Estimated by a model fitted to DFT

nickel monosilicide (001) (Pnma)/manganese aluminum (001) (P4/mmm) interface by surrogate r2SCAN+rVV10 -> work of separation 3.69 J/m²
TaRuSb(110) (F4̄3m)/manganese sulfide (100) (Fm3̄m) interface by surrogate r2SCAN+rVV10 -> work of separation 1.65 J/m²
NbGa₃(001) (I4/mmm)/Zr₂Se(100) (Pnnm) interface by surrogate r2SCAN+rVV10 -> work of separation 2.25 J/m²
Pd₇Se₂(100) (P2₁/c)/tin disulfide (0001) (P3̄m1) interface by surrogate r2SCAN+rVV10 (remark: this method failed a lab check: work of separation) -> work of separation 0.88 J/m²